Predictions of a model fitted to DFT for known or invented materials:

crystal; symmetry; case; method; remark; result
ReZn₇; Fm3̄m, cubic; -; ML-DFT (r2SCAN); -; K0 127 GPa
Zn₃BeTe₄; P4̄3m, cubic; Ni replacing Be (Ni_Be); ML-hybrid DFT (HSE06); further charges may be stable; charge-state transition level (0/−1) referenced to the VBM 1.14 eV
interface between AgMg(110) and AlN(101̄0) (wurtzite type); -; -; ML-r²SCAN+rVV10 with HSE06 band edges; -; n-SBH 2.94 eV
HfNiP₂; P4/nmm, tetragonal; -; ML-DFT (r2SCAN); -; Drude plasma frequency 4.16 eV